# Approximate values from a learned model for real and hypothetical materials

When Sc8MnGaPd13 intermetallic (space group Imma) is calculated with ML-DFT (r2SCAN), the d ln M/d ln V is 0.28. When La2CoTiO6 (space group C2/m) is calculated with ML-r²SCAN+U, the d ln M/d ln V is 0.02. When manganese phosphide (Mn7P4) (space group P-6m2) is calculated with ML-DFT (r2SCAN), the d ln M/d ln V is 1.20. We ran ML-DFT (r2SCAN) on Mg3Ru2Ga3 intermetallic (space group R3m) and found that its d ln M/d ln V is 3.21. When lutetium iron oxide (Lu3FeO6) (space group Cmc2_1) is calculated with ML-r²SCAN+U, the d ln M/d ln V is 0.05. When indium cobalt manganese oxide (In2CoMnO6) (space group P2_1/c) is calculated with ML-r²SCAN+U, the d ln M/d ln V is 0.29. We ran ML-r²SCAN+U on tin vanadium oxide (SnV2O6) (space group C2/c) and found that its d ln M/d ln V is 0.21. We ran ML-DFT (r2SCAN) on Ni3Pt5 intermetallic (space group P4/mmm) and found that its d ln M/d ln V is 0.74. We ran ML-DFT (r2SCAN) on Hf3Ti3CoSn intermetallic (space group Pm) and found that its d ln M/d ln V is 4.78. When MgIrAgIn (space group F-43m) is calculated with ML-DFT (r2SCAN), the d ln M/d ln V is 3.11. We ran ML-DFT (r2SCAN) on Co2SrGa intermetallic (space group I4/mmm) and found that its d ln M/d ln V is 0.47. We ran ML-DFT (r2SCAN) on Nb6Ni10Ir5Pt3 intermetallic (space group P2/m) and found that its d ln M/d ln V is 5.21. We ran ML-DFT (r2SCAN) on potassium lithium copper fluoride (K2Li2Cu3F10) (space group I4/mmm) and found that its d ln M/d ln V is 0.04. When CeNiAl (space group P-62m) is calculated with ML-DFT (r2SCAN), the d ln M/d ln V is 3.98. We ran ML-DFT (r2SCAN) on yttrium molybdenum silicide (YMo6Si6) (space group P6/mmm) and found that its d ln M/d ln V is 5.13. We ran ML-DFT (r2SCAN) on CeGaAl intermetallic (space group Pnma) and found that its d ln M/d ln V is 0.53. We ran ML-DFT (r2SCAN) on CrFe4Co2Rh13 (space group Amm2) and found that its d ln M/d ln V is 0.78. When Ta2Rh4Ir3 intermetallic (space group C2/m) is calculated with ML-DFT (r2SCAN), the d ln M/d ln V is 6.97. When Ti3Zn3Cu8Sn8 intermetallic (space group P-31m) is calculated with ML-DFT (r2SCAN), the d ln M/d ln V is 4.98. When Co12Ni5P10Pt2 (space group P-6m2) is calculated with ML-DFT (r2SCAN), the d ln M/d ln V is 5.26. When Gd2CoGeO6 (space group P2_1/c) is calculated with ML-r²SCAN+U, the d ln M/d ln V is -0.01. We ran ML-r²SCAN+U on sodium iron silver fluoride (Na5Fe6Ag5F28) (space group C2/c) and found that its d ln M/d ln V is 0.02. When Ba2CrPd3Sb4 (space group P-4m2) is calculated with ML-DFT (r2SCAN), the d ln M/d ln V is 0.39. We ran ML-DFT (r2SCAN) on ScTa3Fe8 intermetallic (space group R3m) and found that its d ln M/d ln V is 1.33. We ran ML-r²SCAN+U on Sr4Ni2PtO10 (space group P-6m2) and found that its d ln M/d ln V is 0.63. We ran ML-DFT (r2SCAN) on lithium nickel copper nitride (Li2NiCuN) (space group P1) and found that its d ln M/d ln V is 2.19. We ran ML-r²SCAN+U on Ca3VBi8Rh3O22 (space group P1) and found that its d ln M/d ln V is 0.34. We ran ML-DFT (r2SCAN) on CaSc3Fe3Ru2 (space group P2/m) and found that its d ln M/d ln V is 0.82. When manganese gallium fluoride (MnGaF5) (space group Immm) is calculated with ML-r²SCAN+U, the d ln M/d ln V is 0.03. We ran ML-DFT (r2SCAN) on Mn2SiBOs3Au3 (space group R3m) and found that its d ln M/d ln V is 0.56. We ran ML-r²SCAN+U on NaVO(TeO4) (space group C2/m) and found that its d ln M/d ln V is 0.17.